Machine-learning estimates, not calculations

{"formula": "rutile SnO2", "case": "Zn substituting for Sn beside Mg replacing a Sn atom", "xc": "ML-estimated HSE06", "complex binding energy with E_F at mid-gap [eV]": 0.55}
{"formula": "HfZrO4", "sg": "Pc", "case": "Sr-on-Hf substitution immediately neighbouring one Ca atom in place of a host Hf atom, an ordered alloy", "xc": "ML-estimated HSE06", "binding energy for all-neutral constituents [eV]": 0.83}
{"formula": "α-quartz SiO2", "case": "nearest-neighbour configuration of one Na atom in place of a host Si atom and Hf substituting for Si", "xc": "ML-predicted HSE06", "complex binding energy for total charge 0 [eV]": 1.21}
{"formula": "quartz-type GeO2", "case": "substitutional Ag on the Ge sublattice next to Ga at a Ge site", "xc": "ML-estimated HSE06", "complex binding energy with E_F at mid-gap [eV]": 0.01}
{"formula": "ceria (CeO2)", "case": "complex of Fe substituting for Ce and a Cu atom at an interstitial site", "xc": "surrogate HSE06", "binding energy (positive if they attract) (Fe_Ce(+1) + Cu_i(+2) → Fe_Ce–Cu_i(+3)) [eV]": 0.61}
{"formula": "monoclinic HfO2", "sg": "P21/c", "case": "extra, interstitial H atom beside Sn replacing a Hf atom", "xc": "ML-HSE06", "energy gain upon Sn_Hf(0) + H_i(+1) → Sn_Hf–H_i(+1) [eV]": 0.1}
{"formula": "B1 MgO", "case": "substitutional Li on the Mg site next to the vanadium interstitial", "xc": "surrogate HSE06", "pair binding energy (EF at the VBM, energy released on pairing) [eV]": 1.53}
{"formula": "bromellite (BeO)", "case": "Be on O's site next to interstitial Co", "xc": "estimated HSE06", "binding energy (positive if they attract) (between neutral defects) [eV]": 6.18}
{"formula": "wurtzite AlN", "case": "extra Ni atom between lattice sites immediately neighbouring B substituting for Al", "xc": "ML-predicted HSE06", "complex binding energy for total charge -1 [eV]": 0.94}
{"formula": "diamond-cubic Ge", "sg": "Fd-3m", "case": "nearest-neighbor pair of interstitial Ni and a Na atom at an interstitial site", "xc": "ML-HSE06", "complex binding energy, Na_i(+1) + Ni_i(0) → Na_i–Ni_i(+1) [eV]": 0.09}
{"formula": "β-Si3N4", "case": "Mn_Si-Na_Si complex", "xc": "estimated HSE06", "energy gain upon Mn_Si(0) + Na_Si(-1) → Mn_Si–Na_Si(-1) [eV]": 1.25}
{"formula": "diamond cubic Si", "sg": "Fd-3m", "case": "nearest-neighbour pair of the Br-on-Si substitution and a single Pd atom replacing Si", "xc": "estimated HSE06", "binding energy (positive if they attract) (Br_Si(+1) + Pd_Si(-1) → Br_Si–Pd_Si(0)) [eV]": 1.61}
{"formula": "4H-SiC", "sg": "P63mc", "case": "Na on C's site next to interstitial Mn", "xc": "ML-predicted HSE06", "neutral complex dissociation energy [eV]": 3.28}
{"formula": "2H-MoS2", "sg": "P63/mmc", "case": "Zr at a Mo site beside Zr replacing a Mo atom", "xc": "ML-predicted HSE06", "binding energy of the pair in charge state -4 [eV]": -1.61}
{"formula": "zinc-blende InP", "case": "Fe_In-Mn_In pair", "xc": "ML-estimated HSE06", "complex binding energy with E_F at mid-gap [eV]": 0.16}
{"formula": "wurtzite GaN", "case": "nearest-neighbor pair of Re replacing a Ga atom and Ge substituting for Ga", "xc": "surrogate HSE06", "energy released by the reaction Ge_Ga(+1) + Re_Ga(+2) → Ge_Ga–Re_Ga(+3) [eV]": -0.89}
{"formula": "theta-Al2O3", "sg": "C2/m", "case": "V_O-Be_i complex", "xc": "estimated HSE06", "binding energy (attraction positive) for v_O(-1) + Be_i(0) → v_O–Be_i(-1) [eV]": 0.8}
{"formula": "zinc-blende GaAs", "sg": "F-43m", "case": "Y_Ga-V_As complex", "xc": "surrogate HSE06", "binding energy for E_F pinned at the valence band's top [eV]": 0.65}
{"formula": "cubic In2O3", "case": "vacancy left by a missing In atom adjacent to an empty In lattice site", "xc": "estimated HSE06", "charge-conserving binding energy for v_In(0) + v_In(+1) → v_In–v_In(+1) [eV]": 1.43}
{"formula": "β-Ga2O3", "case": "Sr on Ga's site next to interstitial Ga", "xc": "ML-HSE06", "complex binding energy, Sr_Ga(-1) + Ga_i(+1) → Sr_Ga–Ga_i(0) [eV]": 0.74}
{"formula": "cubic BN", "case": "potassium atom occupying a boron site paired with a nitrogen vacancy", "xc": "ML-estimated HSE06", "binding energy when E_F lies at the valence band's top [eV]": 3.5}
{"formula": "monoclinic ZrO2", "case": "single Cu atom replacing Zr in the first coordination shell of Ge at a site normally held by Zr", "xc": "ML-estimated HSE06", "charge-neutral pair binding energy [eV]": 0.64}
{"formula": "InGaZnO4", "sg": "P2/m", "case": "Li interstitial beside substitutional Sr on the In sublattice, an ordered alloy", "xc": "surrogate HSE06", "binding energy when E_F lies at the valence band's top [eV]": -0.04}
{"formula": "zircon, ZrSiO4", "case": "single F atom replacing O and one Ti atom in place of a host Si atom side by side", "xc": "ML-predicted HSE06", "pair binding energy at total charge +1 [eV]": 0.34}
{"formula": "rutile TiO2", "case": "N_O substitution paired with interstitial Ni", "xc": "ML-estimated HSE06", "complex binding energy with E_F at the host's own trapped hole's level [eV]": -1.15}